Estimates, from a fitted model

# ML-estimated second-order elastic constant C44 [GPa]; ML-estimated thermal conductivity [W/(cm K)]; ML-estimated shear modulus [GPa]; ML-estimated ΔH_f [eV/atom]
Sm2Bi5F21, 31.8 0.0074 29.8 -2.92
V1.05Co0.95, 98 0.301 71 -0.18
IrSnSe, 76 0.076 78 -0.45